Neural-network predictions (not calculations)

HfGe3O8 [No. 164] / ML-HSE06 / high-frequency dielectric constant: 3.8
LiCdBr3Cl2 [No. 46] / ML-HSEsol / high-frequency dielectric constant: 3.8
C6H5Cl2NO [No. 14] / ML-r2SCAN / high-frequency dielectric constant: 2.9
BaSrMgSbAs [No. 36] / ML-r²SCAN and r²SCAN+rVV10 / high-frequency dielectric constant: 8
SmYB2O6 [No. 12] / ML-r²SCAN0 / high-frequency dielectric constant: 3.1
CsMgAs [No. 129] / ML-HSE06 / high-frequency dielectric constant: 6.2
Li4Pr2Te2Pd4O19 [No. 146] / ML-r2SCAN / high-frequency dielectric constant: 5.8
MgInAlTe4 [No. 19] / ML-r²SCAN and r²SCAN+rVV10 / high-frequency dielectric constant: 7.0
Gd(CN2)Cl [P21/m] / ML-r2SCAN / r2SCAN electronic dielectric constant: 4.3
Ta2Cu9Te12Mo [P-43m] / ML-HSE06 / high-frequency dielectric constant: 8
Be4SeO7 [No. 186] / ML-r2SCAN / r2SCAN electronic dielectric constant: 3.5
Bi2CaO4 [No. 70] / ML-r²SCANh / high-frequency dielectric constant: 4.7